# Predictions of a model fitted to DFT for materials that may not exist

compound & space group & case & functional & defect formation energy E$_{form}$ of a closely spaced antisite pair [eV] \\
\hline
Zn13Sb3 & Pm-3m & Zn and Sb on each other's sites, charge: 0 & ML-r²SCAN & 0.56 \\
MgNi$_{2}$Sn & Pmma & Sn–Ni antisite pair, charge: 0 & ML-r²SCAN & 1.69 \\
MgSr3 & Pm-3m & Sr and Mg on each other's sites, charge: 0 & ML-r²SCAN & 0.79 \\
GaPO$_{4}$ & P3$_{1}$21 & P–Ga antisite pair, charge: 0 & ML-r²SCAN & 2.98 \\
Ca$_{3}$Al$_{4}$O$_{9}$ & P$\bar{1}$ & Al–Ca antisite pair, charge: 0 & ML-r²SCAN & 2.54 \\
Ca$_{3}$AlV$_{6}$Pt$_{6}$Rh$_{2}$ & P6$_{3}$/mmc & Rh–V antisite pair, charge: 0 & ML-r²SCAN & 0.70 \\
In$_{4}$MgPt$_{5}$ & P4/mmm & Mg–In antisite pair, charge: 0 & ML-r²SCAN & -0.01 \\
Ba2Pd2In & P4/mmm & In and Pd on each other's sites, charge: 0 & ML-r²SCAN & 0.97 \\
Cu$_{3}$ScIr$_{2}$O$_{6}$ & P6$_{3}$/mcm & Sc–Ir antisite pair, charge: 0 & ML-r²SCAN+U & 0.98 \\
BaS & P6$_{3}$mc & Ba–S antisite pair, charge: 0 & ML-r²SCAN+rVV10 & 8.36 \\
CuMg$_{2}$NaS$_{4}$ & Pmn2$_{1}$ & Cu–Mg antisite pair, charge: 0 & ML-r²SCAN & 0.18 \\
Cr$_{2}$SiO$_{4}$ & R$\bar{3}$c & Cr–Si antisite pair, charge: 0 & ML-r²SCAN+U & 3.55 \\
TiNb2C & C2/m & Ti and Nb on each other's sites, charge: 0 & ML-r²SCAN & -0.10 \\
Sr$_{3}$ZnTe$_{4}$ & P$\bar{4}$3m & Sr–Zn antisite pair, charge: 0 & ML-r²SCAN+rVV10 & 1.07 \\
NaBC$_{4}$O$_{4}$ & P$\bar{4}$3m & B–Na antisite pair, charge: 0 & ML-r²SCAN & 5.91 \\
CuSb$_{2}$Te & R$\bar{3}$m & Sb–Cu antisite pair, charge: 0 & ML-r²SCAN & 0.93 \\
Tm$_{3}$Sc$_{2}$In$_{3}$Ga$_{2}$Cu$_{5}$ & P$\bar{6}$2m & Tm–In antisite pair, charge: 0 & ML-r²SCAN & 1.81 \\
GaCoSiGe & Pbam & Ga–Ge antisite pair, charge: 0 & ML-r²SCAN & 0.07 \\
LaFeC2 & Cc & C and Fe on each other's sites, charge: 0 & ML-r²SCAN & 3.26 \\
Sr2VO3(PO4) & Cm & Sr and V on each other's sites, charge: 0 & ML-r²SCAN & 5.86 \\
LuCuO3 & Pnma & Lu and Cu on each other's sites, charge: 0 & ML-r²SCAN+U & 2.74 \\
Cr$_{2}$SnSi$_{3}$ & C222$_{1}$ & Sn–Si antisite pair, charge: 0 & ML-r²SCAN & 0.82 \\
Gd$_{2}$Tc$_{2}$O$_{7}$ & I4$_{1}$/a & Gd–Tc antisite pair, charge: 0 & ML-r²SCAN+U & 3.25 \\
Tm3FeGe3 & C2/m & Fe and Ge on each other's sites, charge: 0 & ML-r²SCAN & 1.82 \\
IrIn$_{2}$ & Fddd & In–Ir antisite pair, charge: 0 & ML-r²SCAN & 1.88 \\
Cs$_{2}$C$_{2}$O$_{4}$ & Pbam & C–Cs antisite pair, charge: 0 & ML-r²SCAN & 5.48 \\
LiCe$_{3}$Ni$_{2}$P$_{3}$ & Pmn2$_{1}$ & Ce–P antisite pair, charge: 0 & ML-r²SCAN & 4.66 \\
ZrCoSi & Imm2 & Co–Zr antisite pair, charge: 0 & ML-r²SCAN & 3.18 \\
CoZr31N32 & Pm-3m & Zr and Co on each other's sites, charge: 0 & ML-r²SCAN & 1.27 \\
V$_{6}$Ni$_{2}$Se$_{3}$S$_{9}$ & P6$_{3}$22 & V–Ni antisite pair, charge: 0 & ML-r²SCAN & 1.26 \\
Be3Sn2HgGe2Sb8 & I-4 & Ge and Be on each other's sites, charge: 0 & ML-r²SCAN+rVV10 & 0.61 \\
CaGa$_{2}$O$_{4}$ & P2$_{1}$/m & Ga–Ca antisite pair, charge: 0 & ML-r²SCAN & 3.69 \\